Output of a DFT surrogate for possibly hypothetical materials (not simulated directly)

When MnAg4 (I4/m) is calculated with ML-DFT-r2SCAN, the bulk modulus B is 103 GPa.